## P42/nmc Nb4O5(201) on Fm-3m Be2C(111)
ML-r2SCAN+rVV10 results
interface dipole: 0.4 eV

## I4/mmm Na2HgO2(001) on F-43m AlSb(110)
ML-r2SCAN+rVV10 results
interface dipole: -1.5 eV

## Pm-3m SrHg(110) on F-43m GaSb(110)
ML-r2SCAN+rVV10 results
interface dipole: -1.6 eV

## Sr2Si (100) covered by KCl (100)
ML-r2SCAN+rVV10 results
interface dipole: -1.0 eV

## P63/mmc Ti2AlN(0001) on Fd-3m C(100)
ML-r2SCAN+rVV10 results
interface dipole: -1.1 eV

## Sr2Si (100) covered by InSiTe3 (0001)
ML-r2SCAN+rVV10 results
interface dipole: 2.4 eV

## trigonal SiO2 (10-10) covered by Ge4As2Te7 (0001), coincidence cell 3
ML-r2SCAN+rVV10 results
interface dipole: -1.9 eV

## BiPO4 (0001) covered by NiSi2 (110)
ML-r2SCAN+rVV10 results
interface dipole: -0.5 eV

## tetragonal PbTiO3 (100) covered by TmMg (111)
ML-r2SCAN+rVV10 results
interface dipole: -0.6 eV

## Pm-3m LaCd(110) on Fm-3m RbH(110), fit 2
ML-r2SCAN+rVV10 results
interface dipole: 2.7 eV

## Fm-3m SrF2(110) on Fm-3m Cs2ZrCl6(110)
ML-r2SCAN+rVV10 results
interface dipole: -0.5 eV

## I41/amd HfSiO4(100) on I41/a BaWO4(101)
ML-r2SCAN+rVV10 results
interface dipole: 2.4 eV

## YOF (0001) covered by cubic HfO2 (110)
ML-r2SCAN+rVV10 results
interface dipole: 0.1 eV

## P63/mcm Zr5Al3C(10-11) on F-43m ScNiSb(100)
ML-r2SCAN+rVV10 results
interface dipole: -0.1 eV

## SiO2 (001) [P41212] covered by Ti (10-11)
ML-r2SCAN+rVV10 results
interface dipole: -2.1 eV

## RbAgO (110) covered by AgCl (100)
ML-r2SCAN+rVV10 results
interface dipole: 2.4 eV